Estimates, from a fitted model

Columns: ML-estimated band-gap energy [eV]; ML-estimated enthalpy of formation from the elements [eV/at.]; ML-estimated coefficient of thermal expansion [10⁻⁶/K]; ML-estimated thermal conductivity κ [W/(m K)]
AgSe4SiSm: 2.13, -1.1, 11.4, 0.64
AgLaSe2: 1.74, -1.5, 14.8, 0.92
Zn0.76Mn0.24Ga2Se4: 2.41, -0.8, 9.1, 2.61
tellurium(II) oxide: 2.18, -0.8, 18.3, 4.32
Hg0.96Al0.04O: 2.30, -0.59, 16.7, 1.80
V2BAgSe4S2: 0.95, -0.59, 13.8, 1.06
Na3BiF3: 2.19, -2.3, 32.9, 1.28
Ag3WClO4: 2.81, -1.2, 16.5, 0.73
HfZr3GeS10: 1.67, -1.5, 9.9, 1.81
Ca3Nb2O2(AsO4)4 (space group #2): 3.75, -2.4, 9.0, 2.55
Co0.8Zn0.2F2: 5.44, -2.4, 12.5, 3.13
K2Tb2GeSe6 (space group #9): 2.12, -1.5, 18.1, 0.80
Ba3AgLaSe6: 1.84, -1.9, 15.4, 0.58
Zn2GaAgS4: 2.81, -0.8, 7.0, 2.34
Ba3FeO9Ta2: 2.17, -3.1, 8.5, 2.12
CaCdAsHO5: 4.22, -2.0, 9.7, 2.51
P7.6As0.4S8.1: 2.72, -0.21, 24.7, 2.28
Rb2Zr(GaO3)2: 4.83, -2.6, 10.1, 2.60
AgAs3Se: 1.15, -0.07, 13.5, 0.79
Zn5VO8: 2.84, -1.9, 7.6, 3.12
Cs2GdAgBr6: 3.69, -1.9, 26.8, 0.422
Nd0.8Sm0.2RhO3 (space group Pnma): 1.54, -2.4, 8.7, 3.06
CsPbS2I: 1.90, -0.8, 28.9, 0.442
Cd0.92Hg0.08Cl2: 5.55, -1.3, 24.4, 1.33